Surrogate-model predictions

Calculations on the In(Ga)-Ti(Ga) associate in zinc-blende gallium monophosphide (F4̄3m) with surrogate DFT-HSE06 yield an E_bind (positive = bound) for (In(Ga)–Ti(Ga))[+1] from In(Ga)[0] + Ti(Ga)[+1] of 0.07 eV.
With ML-predicted DFT-HSE06, we obtain for interstitial Cu next to interstitial O in HfZrO4 (Pc) (an ordered alloy) an E_bind (positive = bound) for (Cuᵢ–Oᵢ)[0] from Cuᵢ[+2] + Oᵢ[−2] of 1.05 eV.
With ML-estimated DFT-HSE06, we obtain for the As(Hf)-Li(Hf) associate in monoclinic hafnium(IV) oxide (P2₁/c) (remark: shallow levels aren't counted) a (+1/0) thermodynamic transition level above the valence band edge of 0.98 eV.
With surrogate DFT-HSE06, we obtain for the N(C)-Te(C) associate in 4H-carborundum an E_bind (positive = bound) for neutral pair from neutral constituents of 0.52 eV.
With estimated DFT-HSE06, we obtain for the Beᵢ-Crᵢ associate in w-aluminium nitride an E_bind (positive = bound) for (Beᵢ–Crᵢ)[−1] from Beᵢ[0] + Crᵢ[−1] of 0.94 eV.
Calculations on the Y(Al)-Hᵢ associate in sapphire (aluminum(III) oxide) with ML-estimated DFT-HSE06 yield an E_bind (positive = bound) for EF at the VBM of -0.09 eV.
With surrogate DFT-HSE06, we obtain for the Zn(Ti)-Coᵢ associate in tetragonal strontium titanium trioxide (I4/mcm) an E_bind (positive = bound) for (Zn(Ti)–Coᵢ)[−1] from Zn(Ti)[−2] + Coᵢ[+1] of 0.35 eV.
Calculations on interstitial P (Pᵢ) diffusion in bulk 2H-tungsten(IV) sulfide (+1 charge state) with estimated DFT-r2SCAN yield a migration barrier of 1 eV.
With ML-predicted DFT-r2SCAN, we obtain for O-vacancy-assisted migration of O-site P in bixbyite diindium trioxide (+1 charge state) a migration barrier of 2.16 eV.
Calculations on the Cu(Zn)-Sr(Zn) associate in wurtzite zinc monoxide (P6₃mc) with ML-predicted DFT-HSE06 yield an E_bind (positive = bound) for (Cu(Zn)–Sr(Zn))[+1] from Cu(Zn)[+1] + Sr(Zn)[0] of 0.14 eV.
With estimated DFT-HSE06, we obtain for the Ba(Ga)-Liᵢ associate in alpha-gallium mononitride an E_bind (positive = bound) for (Ba(Ga)–Liᵢ)[0] from Ba(Ga)[−1] + Liᵢ[+1] of 0.78 eV.
With surrogate DFT-HSE06, we obtain for the C(O)-Na(Zr) associate in monoclinic zirconium(IV) oxide (remark: shallow levels aren't counted) a (−2/−3) thermodynamic transition level above the valence band edge of 3.88 eV.
With ML-DFT-HSE06, we obtain for B on In's site next to K on In's site in InGaZnO4 (P2/m) (an ordered alloy) an E_bind (positive = bound) for (B(In)–K(In))[+1] from B(In)[+1] + K(In)[0] of 1.38 eV.
Calculations on the Ba(Ga)-V(Ga) associate in β-gallium sesquioxide (C2/m) with ML-estimated DFT-HSE06 (remark: shallow levels aren't counted) yield a (−2/−3) thermodynamic transition level below the conduction band edge of 1.45 eV.
Calculations on C on Ge's site next to W on Ge's site in diamond-cubic Ge (Fd-3m) with ML-DFT-HSE06 yield an E_bind (positive = bound) for (C(Ge)–W(Ge))[+1] from C(Ge)[0] + W(Ge)[+1] of 0.22 eV.
Calculations on the C(Si)-Re(Si) associate in alpha-quartz silicon(IV) oxide (P3₂21) with ML-predicted DFT-HSE06 yield an E_bind (positive = bound) for (C(Si)–Re(Si))[+3] from C(Si)[0] + Re(Si)[+3] of 0.51 eV.
With ML-DFT-HSE06, we obtain for La on In's site next to Sn on In's site in CuAu-I ordered InGaAs2 (P-4m2) (an ordered alloy) an E_bind (positive = bound) for (La(In)–Sn(In))[+1] from La(In)[0] + Sn(In)[+1] of 0.01 eV.
Calculations on Se migration by the vacancy mechanism in InP (F-43m) (zinc-blende, on P's site, paired with a vacancy of P, charge +1) with ML-predicted DFT-r2SCAN yield a migration barrier of 2.25 eV.
Calculations on the N(O)-Zn(Mg) associate in rock-salt magnesium monoxide with surrogate DFT-HSE06 (remark: shallow levels aren't counted) yield a (+1/0) thermodynamic transition level above the valence band edge of 1.21 eV.